Crystal  Space group  Method  mh* along c [mₑ]
monoclinic calcium titanium oxide Ca₃Ti₂O₆  C2/m  ML-r2SCAN+U  2.85
Ra2NpS6  P42/m  ML-r2SCAN+rVV10  4.0
tetragonal CdBa₃ON₂  P4/mmm  ML-DFT (r2SCAN)  2.14
rhombohedral Y₄Ge₃S₁₂  R3c  ML-DFT (r2SCAN)  2.31
hexagonal potassium arsenide KAs  P6̄2m  ML-r2SCAN+rVV10  1.29
tetragonal C₆H₅F  P4₃2₁2  ML-r2SCAN+rVV10  6.9
rhombohedral Cr₂GeYS₆  R3  ML-DFT (r2SCAN)  2.07
inverse perovskite Ba₃GeO  Pnma  ML-r2SCAN+rVV10  0.51
CsGeON  Pca21  ML-DFT (r2SCAN)  3.6
orthorhombic potassium sodium gadolinium iodide KNa₂GdI₆  Fdd2  ML-r2SCAN+rVV10  3.2
orthorhombic NbO₅As  Pnma  ML-DFT (r2SCAN)  9.0
orthorhombic gadolinium yttrium rhodium oxide GdYRh₂O₆  Pnma  ML-DFT (r2SCAN)  2.92
orthorhombic magnesium tantalum manganese oxide MgTa₂Mn₂O₈  Imm2  ML-r2SCAN+U  10.1
monoclinic Rb₂Te₂O₇  P2₁/c  ML-DFT (r2SCAN)  4.1
SmSbS4  I41/acd  ML-DFT (r2SCAN)  2.09
orthorhombic NbRaOF₅  Pbcm  ML-DFT (r2SCAN)  3.1
triclinic Re₆Ta₂ZrSb₁₂O₄₆  P1̄  ML-r2SCAN+rVV10  5.7
tetragonal Zn₂AgBO₄  I4̄2m  ML-DFT (r2SCAN)  3.7
Cs3Bi3PuS8  R-3m  ML-r2SCAN+rVV10  8.1
rhombohedral SGeSe₃  R3̄  ML-r2SCAN+rVV10  1.32
rhombohedral francium radium cobalt fluoride FrRa₂Co₂F₉  R3m  ML-r2SCAN+U  33
orthorhombic LuYRb₂Cs₄H₁₂  Amm2  ML-DFT (r2SCAN)  3.6
orthorhombic cadmium titanium oxide Cd₂TiO₄  Pnma  ML-DFT (r2SCAN)  3.5
trigonal cobalt mercury aluminum fluoride CoHgAlF₆  P3̄1c  ML-DFT (r2SCAN)  4.0